{"formula": "stack with a mixed oxide of neodymium (75%) and lanthanum (25%) between amorphous SiO2 and amorphous HfO2", "xc": "ML-r²SCAN", "remark": "a learned potential made the glass; this method failed a lab check; the HfO2 is largely crystalline", "ΔVT [V]": -0.597}
{"formula": "amorphous SiO2/HfO2 with an oxide layer of 75% Po and 25% Pr", "xc": "ML-r²SCAN", "remark": "a learned potential made the glass; this method failed a lab check; the HfO2 is largely crystalline", "ΔVT [V]": -0.804}